Rough figures, taken from calculations and perturbed at random

formula  symmetry  system  method  remark  result
alpha-aluminium oxide  R3̄c, rhombohedral  C_Al–C_O pair  approximate DFT-HSE06  a level of C_Al–C_O may be missing  binding energy (positive if they attract) (C_Al(0) + C_O(-1) → C_Al–C_O(-1)) 5 eV
diamond cubic Si  Fd-3m  S on Si's site next to interstitial Si  approximate DFT-HSE06  S_Si–Si_i(0) has rearranged away from the named sites  binding energy (positive if they attract) (Fermi level at mid-gap) 4.23 eV
4H-carborundum  -  Ti_Si–Nᵢ pair  approximate DFT-HSE06  Ti_Si–N_i can rearrange into a lower defect; N_i can rearrange into a lower defect  binding energy (positive if they attract) (Ti_Si(0) + N_i(+1) → Ti_Si–N_i(+1)) 1.02 eV